Estimates from a network trained on simulations for materials that may not exist (not calculations)

Ca₇WN₆ in F222 was studied in ML-DFT-r2SCAN, where its hole mass equals 3.21 m₀. Within ML-r2SCAN+U, CsV(SeO₄)₂ in P3̄ is found to have a hole mass of 11.0 m₀. Ag₃Sc(PS₄)₂ in C2/m was studied in ML-DFT-r2SCAN, where its hole mass equals 1.71 m₀. Within ML-r2SCAN+rVV10, averaged at 300 K, Ti₃Ge₂O₁₀ in Cmm2 is found to have an average hole effective mass of 1.88 m₀. Within ML-r2SCAN+rVV10, C5H2N2O6U in P-1 is found to have a hole mass of 8.3 m₀. Sr₂CaCoSn₂O₉ in P3̄m1 was studied in ML-r2SCAN+U, where its hole mass equals 2.60 m₀. ordered NaMg₀.₅Cd₀.₅P in P4̄m2 was studied in ML-r2SCAN+rVV10, where its hole mass equals 0.66 m₀. NbICl₃ in Immm was studied in ML-r2SCAN+rVV10, where its hole mass equals 10.0 m₀. In₂WN₄ in R3̄ was studied in ML-DFT-r2SCAN, where its hole mass equals 3.03 m₀. Within ML-DFT-r2SCAN, AgGeF5 in C2/c is found to have a hole mass of 13.6 m₀. Within ML-DFT-r2SCAN, Li₄Mn₃Ti₅O₁₆ in Pm is found to have a hole mass of 7.0 m₀. LaWBO6 in R3 was studied in ML-DFT-r2SCAN, where its hole mass equals 3.6 m₀. Within ML-r2SCAN+rVV10, RbHf₄Cl₁₁ in Pmma is found to have a hole mass of 1.28 m₀. RbAlH2 in Cmcm was studied in ML-DFT-r2SCAN, where its hole mass equals 0.40 m₀. Li₃LaY₂Te₆ in C2/m was studied in ML-r2SCAN+rVV10, where its hole mass equals 0.58 m₀. Within ML-DFT-r2SCAN, Hf₂ZrO₆ in C2/m is found to have a hole mass of 1.80 m₀. Ca₄AgSn₄HgBr₁₆ in C2/m was studied in ML-r2SCAN+rVV10, where its hole mass equals 2.46 m₀. Sr₃Bi₈ZnO₂₄ in P3̄1m was studied in ML-DFT-r2SCAN, where its hole mass equals 7.8 m₀. KTbSiGeS₇ in Pmma was studied in ML-r2SCAN+rVV10, where its hole mass equals 1.84 m₀. Within ML-r2SCAN+rVV10, K₄AuAgAs₂ in C2/m is found to have a hole mass of 2.40 m₀. Gd₂CI₂ in P3̄m1 was studied in ML-r2SCAN+rVV10, where its hole mass equals 1.03 m₀. Ca₃Gd(BO₃)₃ in R3̄ was studied in ML-DFT-r2SCAN, where its hole mass equals 7.0 m₀. PbGe3Br8 in R-3m was studied in ML-r2SCAN+rVV10, where its hole mass equals 1.76 m₀. Within ML-r2SCAN+rVV10, C₁₂H₈CoCuLi₈O₄ in C2/c is found to have a hole mass of 6.3 m₀.